S on O's site in TiTa2ON4 (Pmma) was studied in ML-HSE (remark: further charges may be stable), where its (+/0) donor level above the valence band equals 0.49 eV.

Within ML-r2SCAN+rVV10 with HSE06 band edges, Mg on Si's site in SiS2 (Ibam) (remark: further charges may be stable) is found to have a (+/0) donor level above the valence band of 0.44 eV.

Within ML-DD-RSH-CAM, Te substituting for Gd in Ba2Gd3Sb5Au4 (P4/mbm, #127) (remark: further charges may be stable) is found to have a (+/0) donor level above the valence band of 0.36 eV.

Li on Be's site in Be2Si2As3P (C2) was studied in ML-HSE (remark: further charges may be stable), where its (+/0) donor level above the valence band equals 0.01 eV.

Sb substituting for Te in barium tritelluride (P-42_1m, #113) was studied in ML-r2SCAN+rVV10 with HSE06 band edges (remark: further charges may be stable), where its (+/0) donor level above the valence band equals 0.38 eV.

F substituting for Se in GeIrSe (P2_1, #4) was studied in ML-DD-RSH-CAM (remark: further charges may be stable), where its (+/0) donor level above the valence band equals 0.47 eV.

Ni substituting for Sb in Ca4Sb2O (I4/mmm, #139) was studied in ML-HSE (remark: further charges may be stable), where its (+/0) donor level above the valence band equals 0.19 eV.

C on P's site in NaP (P212121) was studied in ML-r2SCAN with HSE06 band edges (remark: further charges may be stable), where its (+/0) donor level above the valence band equals 0.38 eV.

Within ML-HSE, N on S's site in WMoS4 (Amm2) (remark: further charges may be stable) is found to have a (+/0) donor level above the valence band of 0.01 eV.

Interstitial O in H25C23ClO11 (P-1, #2) was studied in ML-HSE (remark: further charges may be stable), where its (+/0) donor level above the valence band equals 0.50 eV.

Within ML-DD-RSH-CAM, a Ga antisite on the Se site in SrGaAlSe4 (R3, #146) (remark: further charges may be stable) is found to have a (+/0) donor level above the valence band of 2.31 eV.

Within ML-r2SCAN with HSE06 band edges, La substituting for O in Ra5Bi2O2 (P4/mmm, #123) (remark: further charges may be stable) is found to have a (+/0) donor level above the valence band of 0.54 eV.